Surrogate-model predictions

ZrRh3 (110) covered by scandium monoselenide (100); ML-predicted r2SCAN+rVV10; work of separation 3.16 J m-2
calcium selenide (100) covered by copper indium diselenide (110); ML-predicted r2SCAN+rVV10; work of separation 0.33 J m-2
F-43m ZnS(110) on Pnma BaCO3(001); ML-predicted r2SCAN+rVV10; work of separation 0.35 J m-2
I4/mcm W2B(001) on I-4 Cu2ZnSnS4(100); ML-predicted r2SCAN+rVV10 (remark: this method failed a lab check: work of separation); work of separation 3.38 J m-2